ML estimates for possibly hypothetical materials

Mn5In4Ni5Ag6 (P21) was studied in ML-r²SCAN, where its average sound velocity equals 2.3 km/s.
Within ML-r²SCAN, Ra2CaSbO6 (Fm-3m) is found to have an average sound velocity of 3.1 km/s.
Within ML-r²SCAN, potassium hydrogen pyrosulfate (KHS2O7) (P2_1/c) is found to have an average sound velocity of 2.1 km/s.
Within ML-r2SCAN+rVV10, CrSbS (Pnma) is found to have an average sound velocity of 3.3 km/s.
YPd2Al9 (I4_1/amd) was studied in ML-r²SCAN, where its average sound velocity equals 3.2 km/s.
Within ML-r2SCAN+rVV10, ScSbSr (Pnma) is found to have an average sound velocity of 2.7 km/s.
Zr2Pt4RuAl (Pmm2) was studied in ML-r²SCAN, where its average sound velocity equals 2.6 km/s.
Within ML-r²SCAN, V3Cr5GaSnPt2C (P6_3mc) is found to have an average sound velocity of 3.4 km/s.
La2Y2In2O (I4/mmm) was studied in ML-r²SCAN, where its average sound velocity equals 2.7 km/s.
Ni2GeSb (Pmmn) was studied in ML-r²SCAN, where its average sound velocity equals 2.9 km/s.
Within ML-r²SCAN, TaMnIrCu (I-4m2) is found to have an average sound velocity of 2.6 km/s.
Within ML-r2SCAN+rVV10, CsGdSe2 (R-3m) is found to have an average sound velocity of 2.3 km/s.